Estimated by a model fitted to DFT

formula	system	functional	binding energy (positive if they attract) (Be_Al(-1) + Cd_Al(-1) → Be_Al–Cd_Al(-2)) [eV]
theta-Al₂O₃	Be(Al)-Cd(Al)	estimated HSE	-0.4